A fitted model's guesses for possibly hypothetical materials.

At the ML-r2SCAN+rVV10 level, CsHg3Cl7 [C2/m] shows an electron effective mass for density of states calculations of 0.53 m_e.

At the ML-r2SCAN+rVV10 level, Ca2Zn3Cd12Se17O [Pc] shows a predicted smallest same-k valence-to-conduction gap with SOC of 0.96 eV.

According to ML-r2SCAN + SOC, Tl2CuAuBr6 [I4/mmm] has an energy separation of the spin-split conduction bands of 0.0 meV.

According to ML-DFT (r2SCAN), CsBe2(AlO3)F2 [R32] (for T = 300 K) has a median velocity of the phonons responsible for heat conduction of 3.66 km s⁻¹.